Predictions of a model fitted to DFT for materials that may not exist (not calculations):

When the Co(0001)–OsO2(110) (rutile type) interface is calculated with ML-r2SCAN+rVV10 (remark: this method failed a lab check), the work of separation is 2.64 J/m².
When the Ir(111)–C(0001) (graphite structure) interface is calculated with ML-r2SCAN+rVV10 (remark: this method failed a lab check), the work of separation is 0.56 J/m².
When the Pt3Sn(111)–Mo-terminated MoB2(0001) (rhombohedral MoB2 type) interface is calculated with ML-r2SCAN+rVV10 (remark: this method failed a lab check), the work of separation is 4.54 J/m².
When the Al(111)–Pt-terminated PtCoO2(0001) (delafossite type) interface is calculated with ML-r2SCAN+rVV10 (remark: this method failed a lab check), the work of separation is 5.53 J/m².
We ran ML-r2SCAN+rVV10 on the Ru(0001)–Ga2O3(010) (β-gallia structure) interface (remark: this method failed a lab check) and found that its work of separation is 2.42 J/m².
We ran ML-r2SCAN+rVV10 on the Y(0001)–Al-terminated Ti2AlN(0001) (211 MAX type) interface (remark: this method failed a lab check) and found that its work of separation is 2.68 J/m².
We ran ML-r2SCAN+rVV10 on the V(110)–IrO2(101) (rutile type) interface (remark: this method failed a lab check) and found that its work of separation is 5.77 J/m².
When the Pb(001)–NaF(001) (rock salt type) interface is calculated with ML-r2SCAN+rVV10 (remark: this method failed a lab check), the work of separation is 0.22 J/m².
We ran ML-r2SCAN+rVV10 on Ir(001) on V-ended VB2(0001) (aluminium diboride structure) (remark: this method failed a lab check) and found that its work of separation is 6.59 J/m².
When the Cr(110)–ZrN(110) (rock salt type) interface is calculated with ML-r2SCAN+rVV10 (remark: this method failed a lab check), the work of separation is 3.64 J/m².
When the Cr(110)–Al2SiO5(101) (andalusite type) interface is calculated with ML-r2SCAN+rVV10 (remark: this method failed a lab check), the work of separation is 1.40 J/m².
We ran ML-r2SCAN+rVV10 on the CoAl(110)–TaN-terminated TaN(0001) (ε-TaN structure) interface (remark: this method failed a lab check) and found that its work of separation is 2.69 J/m².